# Output of a DFT surrogate for possibly hypothetical materials

Compound, Method, Remark, Result
bilayer RhS2, ML-r2SCAN+rVV10, this method failed a lab check, work of separation 0.61 J/m²
a-Ag13Ge31S49Si7, ML-DFT (r2SCAN), a learned potential made the glass, static dielectric constant 16